BaB2Se6 in Cmc2_1 | ML-r2SCAN+rVV10 shifted to the HSE06 gap | refractive index along the c axis at 589 nm: 2.53
AgAsCl4 in I4_1/a | ML-r2SCAN shifted to the HSE06 gap | refractive index along the c axis at 589 nm: 2.12
CeCsS2 in R-3m | ML-r2SCAN+rVV10 shifted to the HSE06 gap | refractive index along the c axis at 589 nm: 2.04
SnFe10Ba3O20 in C2/m | ML-r2SCAN shifted to the HSE06 gap | refractive index along the c axis at 589 nm: 2.10
SnHf2Zn2O7 in Cmcm | ML-r2SCAN shifted to the HSE06 gap | refractive index along the c axis at 589 nm: 2.19
ZnCs2Po2 in Ibam | ML-r2SCAN shifted to the HSE06 gap with spin–orbit coupling | refractive index along the c axis at 589 nm: 2.87
VFr3O3Se in R3c | ML-r2SCAN shifted to the HSE06 gap | refractive index along the c axis at 589 nm: 1.99
ZnYAsO in R-3m | ML-r2SCAN+rVV10 shifted to the HSE06 gap | refractive index along the c axis at 589 nm: 3.18
InTl3Br4 in I4/mmm | ML-r2SCAN+rVV10 shifted to the HSE06 gap | refractive index along the c axis at 589 nm: 2.49
Tl4SiSe4 in C2/c | ML-r2SCAN+rVV10 shifted to the HSE06 gap | refractive index along the c axis at 589 nm: 3.58
CaSiS3 in Cmm2 | ML-r2SCAN shifted to the HSE06 gap | refractive index along the c axis at 589 nm: 2.29
CaNa2Cd2O4 in P4/nbm | ML-r2SCAN shifted to the HSE06 gap | refractive index along the c axis at 589 nm: 2.01